Values estimated by a neural network

| compound | symmetry | system | theory | remark | result |
|---|---|---|---|---|---|
| monoclinic Ga2GdP3 | Cc | V_{P} | ML-r2SCAN with HSE06 band edges | further charges may be stable | (0/-) charge transition level above the VBM 0.91 eV |
| tetragonal CuPd2W(110) surface | P4/mmm | - | an ML model of the study of adsorption in HSE06+D4 (starting from r2SCAN's structures) | - | Cl adsorption energy (HSE06+D4) -2.00 eV |
| tetragonal MgBiSbO6 | P42nm | - | ML-r²SCAN | without LO-TO splitting | highest optical phonon frequency at Γ 743 1/cm |
| orthorhombic Ag3PS4(010) covered by cubic NiAl(110) | - | - | ML-r2SCAN+rVV10 with HSE06 band edges | this method failed a lab check | n-type Schottky barrier height 1.19 eV |
| orthorhombic Pd2CuRu(110) surface | Cmme | - | ML-r²SCAN | - | work function Φ 4.82 eV |
| trigonal Ca(SCN)2·4H2O(11-20) surface | P3221 | from the bulk band edges | ML-HSE | - | ionization energy 6.81 eV |
| LaScO3/SrxPb1−xSnO3 (x = 0.5) heterojunction (substrate: BaSnO3(001)) | - | - | an ML model of a dielectric-dependent hybrid with spin–orbit coupling | this method failed a lab check | valence band lineup (LaScO3 measured from Sr0.5Pb0.5SnO3) -0.33 eV |
| monoclinic InPd2Ca2(001) surface | C2/c | - | ML-r²SCAN | - | work function Φ 3.20 eV |
| amorphous Ga14Ge17As7Te62 | - | - | an ML model of a learned potential | - | volumetric mass density 5.25 g/cm^3 |
| ZnSnO3 | R3c | interstitial H | an ML model of the study of a defect (r2SCAN, against HSE06's band edges) | further charges may be stable | E_f(defect) at EF = (EV + EC)/2 for the most favorable chemical potentials -0.40 eV |
| cubic SiGe(110) covered by cubic HfB12(111) | - | - | ML-r2SCAN+rVV10 with HSE06 band edges | this method failed a lab check | n-type Schottky barrier height 0.64 eV |
| triclinic Pt2ZnSiS4 | P1 | - | ML-r2SCAN+rVV10 | - | G-modulus 44.7 GPa |